## amorphous Al60Sr28Ba12 oxynitride with 8% N
ML-r²SCAN+rVV10 results
remark: a learned potential made the glass
density: 3.84 g/cm^3

## TiC(100)/ε-GaSe(0001)
ML-r²SCAN+rVV10 results
remark: this method failed a lab check
ideal work of separation: 0.38 J/m²

## Ag2Sr3 (R-3), (0001) surface
ML-DFT-r2SCAN results
work function: 2.62 eV

## AsBaGeS (Pmn2_1), (1 1 0) surface
ML-DFT-r2SCAN results
surface energy: 0.39 J/m²

## Ba4Cd3Gd2S10 (Cmc2_1), hydrogen at an interstitial site
an ML model of the study of a defect (r²SCAN+rVV10, against HSE06's band edges) results
remark: further charges may be stable
defect formation energy E_f (E_F at midgap, most favorable chemical potentials): 1.18 eV

## K2RbS4V (I-42m)
ML-r²SCAN+rVV10 results
estimated band gap: 1.75 eV

## H3La2 (P4_2/mcm), (1 1 1) surface
an ML model of the study of adsorption in HSE06+D4 (starting from r²SCAN+rVV10's structures) results
O adsorption energy (HSE06+D4): -2.69 eV

## FeSe5Zn4 (R3m)
ML-r²SCAN, quasi-harmonic to first order results
average linear CTE at 300 K (r2SCAN): 7.6 10⁻⁶/K